Approximate values from a learned model for real and hypothetical materials (not first-principles results):

| crystal | symmetry | theory | result |
|---|---|---|---|
| KNbSe3 | No. 160 | ML-DFT (r2SCAN) | peak electromechanical coupling k² of the shear thickness mode 33.4 % |
| Ba2ZnO3 | No. 44 | ML-DFT (r2SCAN) | elastic stiffness constant C13 57 GPa |
| Tb6PuI10 | No. 2 | ML-r2SCAN+rVV10 | speed of longitudinal sound waves 2.47 km/s |
| Y2Ir4CoSb3 | No. 166 | ML-DFT (r2SCAN) | cohesive energy per atom with spin-orbit coupling (SOC) 5.15 eV/atom |
| Cd4Ga6O12S | No. 217 | ML-DFT (r2SCAN) | hole Fröhlich parameter αh 7.6 |
| Sr5ZnS6 | No. 12 | ML-DFT (r2SCAN) | largest ωLO among the polar modes 302 cm-1 |
| YAlC2 | No. 166 | ML-DFT (r2SCAN) | color coordinate L* 64.6 |
| ScIr2Cu2 | No. 59 | ML-DFT (r2SCAN) | elastic stiffness constant C11 297 GPa |
| Al2Rh | No. 8 | ML-DFT (r2SCAN) | elastic stiffness constant C11 265 GPa |
| Rb3Bi2Cl9 | P321 | ML-hybrid DFT (HSE06) | estimated minimum vertical gap between the valence and conduction bands 3.96 eV |
| junction between AlP1−xSbx (x = 0.75) and AlAs1−xSbx (x = 0.3125), (110) orientation, at the in-plane lattice constant of InAs0.9375Sb0.0625 | - | ML-HSE06 + spin-orbit coupling | estimated energy gap of the second layer 1.15 eV |
| ScHfPd4Ga2 | No. 187 | ML-DFT (r2SCAN) | σ_abs/V for a small spherical nanoparticle in water at λ = 400–700 nm 15.6 μm²/μm³ |